Task: estimate the ML-r2SCAN+rVV10 result for LuCu3S3 (R-3, #148).
Answer: predicted bandgap 1.57 eV

Task: estimate the ML-r²SCAN result for Eu2Co2O2SeS (P3m1, #156).
Answer: plasma frequency ωp 0.48 eV

Q: What does ML-r²SCAN give for C14H7N3O6 (P2/c, #13)?
A: The r2SCAN-calculated ε_inf is 3.30.

Q: What does ML-r2SCAN+rVV10 with HSE06 band edges give for P-3m1 ZrTe2(0001) on I-42m Cu2HgGeS4(001) (remark: this method failed a lab check)?
A: The n-type barrier height is 0.60 eV.

Q: What does ML-r²SCAN give for the SiGe(110)–palladium monogermanide interface?
A: The energy per unit interface area is 0.86 J/m^2.

Task: estimate the ML-r2SCAN+rVV10 result for H16C13N7Cl3O7 (P-1, #2).
Answer: hole eff. mass 10.9 mₑ

Q: What does ML-r²SCAN give for Y2Be2ZrO7 (P-42_1m, #113)?
A: The predicted bandgap is 4.74 eV.

Q: What does ML-r2SCAN+rVV10 give for Mn2Ga2S5 (2L) (remark: this method failed a lab check)?
A: The work of adhesion is 0.273 J/m^2.

Q: What does ML-r²SCAN give for RbSc3In3(NO2)F20 (P-1, #2)?
A: The shear modulus μ is 19.5 GPa.

Task: estimate the ML-r2SCAN+rVV10 result for magnesium(10-10) (P6_3/mmc) on Ca3VN3(100) (Cmcm) (remark: this method failed a lab check).
Answer: interfacial work of separation 1.03 J/m^2

Task: estimate the ML-r²SCAN result for K2C3O5N4 (P21/c) (remark: without LO-TO splitting).
Answer: ω_max(Γ) 1894 cm^-1

Task: estimate the ML-r²SCAN result for Y5B12C8 (I-4m2, #119).
Answer: shear modulus μ 147 GPa

Q: What does ML-r2SCAN+rVV10 give for P-3m1 Ba5Ta4O15(0001) on F-43m BP(110) (remark: this method failed a lab check)?
A: The interfacial work of separation is 0.35 J/m^2.

Q: What does ML-r²SCAN give for Ge15TcO32 (P1, #1)?
A: The shear modulus μ is 89 GPa.

Q: What does ML-r²SCAN give for MgSrZr2O6 (P1)?
A: The ΔHf is -3.46 eV/atom.

Q: What does ML-r2SCAN with HSE06 band edges give for a Br atom occupying an O lattice site (Br_O) in FrCa2MgSi2O8 (P-3, #147) (in the growth environment that most promotes this defect) (remark: further charges may be stable)?
A: The formation energy with the Fermi level at midgap is 2.54 eV.